Machine-learning estimates, not calculations

polar orthorhombic HfO2, I(i) migration, 1+ charge state by ML-predicted r2SCAN => migration barrier 1.2 eV
θ-Al2O3, Mo(i) migration, 1+ charge state by estimated r2SCAN => migration barrier 0.61 eV
YF3 (space group Pnma), Br migration by the vacancy mechanism, orthorhombic, on F's site, paired with a vacancy of F, charge +1 by estimated r2SCAN => migration barrier 1.49 eV
wurtzite ZnO, interstitial vanadium diffusion, 1+ charge state by ML-estimated r2SCAN => migration barrier 0.98 eV